{"formula": "a-W0.48Hf0.31Ge0.21O2.48", "xc": "ML-r²SCAN+rVV10", "remark": "a learned potential made the glass", "ρ [g/cm³]": 5.9}
{"formula": "amorphous Sb31Te49P15S5", "xc": "ML-r²SCAN+rVV10", "remark": "a learned potential made the glass", "ρ [g/cm³]": 5.4}